According to ML-r2SCAN+rVV10 with HSE06 band edges, the Fm-3m ScSb(100)/P2<sub>1</sub>/m V<sub>2</sub>O<sub>5</sub>(001) contact (remark: this method failed a lab check) has an electron Schottky barrier of 0.29 eV.
At the ML-r2SCAN+rVV10 with HSE06 band edges level, the P6<sub>3</sub>/mmc WB<sub>2</sub>(0001)/P4<sub>2</sub>/mnm MgF<sub>2</sub>(101) contact (remark: this method failed a lab check) shows an electron Schottky barrier of 3.02 eV.
According to ML-r2SCAN+rVV10 with HSE06 band edges, the P6<sub>3</sub>/mmc Ti(0001)/P-3m1 La<sub>2</sub>O<sub>3</sub>(0001) contact, lattice match 3 (remark: this method failed a lab check) has an electron Schottky barrier of 0.86 eV.
At the ML-r2SCAN+rVV10 with HSE06 band edges level, the Fm-3m ThN(100)/P6<sub>3</sub>mc InN(0001)A contact (remark: this method failed a lab check) shows an electron Schottky barrier of -0.59 eV.
At the ML-r2SCAN+rVV10 with HSE06 band edges level, the I4/mmm In(110)/Pnma Ca<sub>3</sub>AsN(100) contact (remark: this method failed a lab check) shows an electron Schottky barrier of 1.00 eV.
At the ML-r2SCAN+rVV10 with HSE06 band edges level, the Fm-3m Rh(110)/Fm-3m Li<sub>2</sub>Te(111) contact (remark: this method failed a lab check) shows an electron Schottky barrier of 1.12 eV.
At the ML-r2SCAN+rVV10 with HSE06 band edges level, the Pm-3m ScAl<sub>3</sub>(111)/I4/mmm Pr<sub>2</sub>O<sub>2</sub>Te(101) contact (remark: this method failed a lab check; 4f levels left out) shows an electron Schottky barrier of 1.32 eV.
According to ML-r2SCAN+rVV10 with HSE06 band edges, the P6<sub>3</sub>/mmc V<sub>2</sub>AlC(0001)/R-3m KErTe<sub>2</sub>(10-14) contact (remark: this method failed a lab check; 4f levels left out) has an electron Schottky barrier of 0.24 eV.
According to ML-r2SCAN+rVV10 with HSE06 band edges, the Fm-3m Ni(111)/F-43m InP(110) contact, lattice match 4 (remark: this method failed a lab check) has an electron Schottky barrier of 0.21 eV.
At the ML-r2SCAN+rVV10 with HSE06 band edges level, the P6/mmm AlB<sub>2</sub>(10-11)/Pnma PrScO<sub>3</sub>(101) contact (remark: this method failed a lab check; 4f levels left out) shows an electron Schottky barrier of 2.19 eV.
At the ML-r2SCAN+rVV10 with HSE06 band edges level, the Fm-3m ScS(100)/I4/mmm Ba<sub>2</sub>PbO<sub>4</sub>(110) contact, lattice match 3 (remark: this method failed a lab check) shows an electron Schottky barrier of -0.11 eV.
According to ML-r2SCAN+rVV10 with HSE06 band edges, the P4/mmm FePt(101)/R-3 CaPdF<sub>6</sub>(01-12) contact (remark: this method failed a lab check) has an electron Schottky barrier of 1.07 eV.
At the ML-r2SCAN+rVV10 with HSE06 band edges level, Pm-3m Ni3Si(110) on P4/nmm LiOH(001) (remark: this method failed a lab check) shows an electron Schottky barrier of 1.77 eV.
At the ML-r2SCAN+rVV10 with HSE06 band edges level, the Fm-3m Pt(111)/I4<sub>1</sub>/amd SrCu<sub>2</sub>O<sub>2</sub>(100) contact (remark: this method failed a lab check) shows an electron Schottky barrier of 2.15 eV.
According to ML-r2SCAN+rVV10 with HSE06 band edges, the Fm-3m Pt(100)/Fm-3m HgF<sub>2</sub>(100) contact (remark: this method failed a lab check) has an electron Schottky barrier of 0.30 eV.
According to ML-r2SCAN+rVV10 with HSE06 band edges, the P4/mmm TiAl(110)/Ia-3 AgSbF<sub>6</sub>(110) contact (remark: this method failed a lab check) has an electron Schottky barrier of 0.19 eV.
At the ML-r2SCAN+rVV10 with HSE06 band edges level, P4/mbm Hf3Ge2(110) on Cmcm BaPdS2(110) (remark: this method failed a lab check) shows an electron Schottky barrier of -0.01 eV.
At the ML-r2SCAN+rVV10 with HSE06 band edges level, the Cmcm BaPd(010)/I4<sub>1</sub>/amd ScVO<sub>4</sub>(101) contact (remark: this method failed a lab check) shows an electron Schottky barrier of 0.27 eV.
At the ML-r2SCAN+rVV10 with HSE06 band edges level, Im-3m Cr(100) on F-43m LiZnP(110) (remark: this method failed a lab check) shows an electron Schottky barrier of 0.75 eV.
At the ML-r2SCAN+rVV10 with HSE06 band edges level, the Fm-3m Rh(110)/Fm-3m K<sub>2</sub>O(110) contact, lattice match 3 (remark: this method failed a lab check) shows an electron Schottky barrier of 1.09 eV.
According to ML-r2SCAN+rVV10 with HSE06 band edges, the P6<sub>3</sub>/mmc Ti<sub>2</sub>AlC(0001)/P-42<sub>1</sub>m BaSe<sub>3</sub>(100) contact (remark: this method failed a lab check) has an electron Schottky barrier of 1.18 eV.
According to ML-r2SCAN+rVV10 with HSE06 band edges, the C2/m Ni<sub>3</sub>Sn<sub>4</sub>(001)/Pnma YF<sub>3</sub>(010) contact (remark: this method failed a lab check) has an electron Schottky barrier of 3.53 eV.
At the ML-r2SCAN+rVV10 with HSE06 band edges level, P63/mmc Sm(0001) on R3m CsGeI3(11-20), fit 2 (remark: this method failed a lab check; 4f levels left out) shows an electron Schottky barrier of 0.65 eV.
According to ML-r2SCAN+rVV10 with HSE06 band edges, the Pm-3m Ti<sub>3</sub>InN(111)/Pm-3m KTaO<sub>3</sub>(110) contact (remark: this method failed a lab check) has an electron Schottky barrier of -0.24 eV.